This document contains no calculations or measurements, only machine-learned estimates of what each named method would give. Some random noise has been added.

According to ML-HSE06, the binding energy Eb (positive if bound) for neutral defects for the complex formed by O-site P and O-site Se in cubic Y2O3 (Ia-3, no. 206) equals about 1.5 eV.
The ML-HSE06 data give the pairwise binding energy for the nearest-neighbour configuration of Pd occupying one Te site and an added Zn atom on top of the layer in ML MoTe₂ (remark: all defects neutral) as 2.1 eV.
The binding energy (positive if they attract) (between neutral defects) for a molybdenum vacancy neighboring a substitutional phosphorus impurity at the molybdenum site in 2H-molybdenum(IV) sulfide (No. 194), according to ML-HSE06, is 0.8 eV.
When the (Vac_Ga–Nb_Zn) defect complex in IGZO (P2/m, ordered arrangement of the alloy atoms) is treated with ML-HSE06, the E_b (positive if bound) for neutral defects is 5.8 eV.
Our ML-HSE06 estimate of the E_bind (neutral defects, isolated defects minus complex) for a Ti-for-Hf substitution adjacent to a Zn interstitial (Ti(Hf)–Zn(i)) in ordered Hf0.5Zr0.5O2 (#7, ordered mixed crystal) is about 1.64 eV.
Result for the carbon-calcium pair (C_Zn–Ca_Zn) in cubic zinc telluride, ML-HSE06 level, association energy for neutral pair from neutral constituents (positive means attraction): 0.7 eV.
Applied to the molybdenum–fluorine complex (Mo_i–F_i) in rhombohedral perovskite LaAlO3, ML-HSE06 gives the binding energy (positive if they attract) (between neutral defects) as about 4.35 eV.
Modelling a Nb-on-Zn substitution complexed with an interstitial Zr atom (Nb$_{Zn}$–Zr$_{i}$) in zinc blende ZnSe with ML-HSE06, one finds that the binding energy (positive if they attract) (between neutral defects) is about 1.6 eV.
In the case of interstitial vanadium next to interstitial Zn in zinc-blende ZnS (F-43m), the binding energy (positive if they attract) (between neutral defects) from ML-HSE06 is 1.0 eV.
Note that the ML-HSE06 pairing energy for neutral pair from neutral constituents (> 0 is attractive) for nickel replacing gallium complexed with tin replacing gallium in monoclinic gallium sesquioxide is 0.3 eV.
The ML-HSE06 binding energy (isolated defects minus complex) for neutral defects for the (C_N–Mn_Al) defect complex in wurtzite AlN is about 2.40 eV.
Going by ML-HSE06, the binding energy (positive if they attract) (between neutral defects) for a pair made of an O monovacancy and a Be substitutional on Sr in tetragonal SrTiO$_3$ (#140) should be 0.5 eV.
With ML-HSE06, the binding energy (positive if they attract) (between neutral defects) for Bi on O's site next to S on O's site in wurtzite BeO (P63mc) is 0.2 eV.
For the binding energy (positive if they attract) (between neutral defects) for the (Li_i–Nb_i) defect complex in anatase (TiO2), the ML-HSE06 value is 0.4 eV.
For the association energy (neutral defects, > 0 is attractive) for interstitial Mo next to interstitial vanadium in theta-Al2O3 (C2/m), the ML-HSE06 value is 2.58 eV.
The short answer is that the ML-HSE06 complex binding energy (neutral defects, > 0 is attractive) for a Fe–Cl defect pair (Feᵢ–Cl_O) in rhombohedral perovskite LaAlO₃ is 0.5 eV.
When the complex formed by an aluminum interstitial defect and a platinum interstitial defect (Al<sub>i</sub>–Pt<sub>i</sub>) in cuprite cuprous oxide is treated with ML-HSE06, the binding energy of the complex for neutral defects (positive = bound) is 2.0 eV.
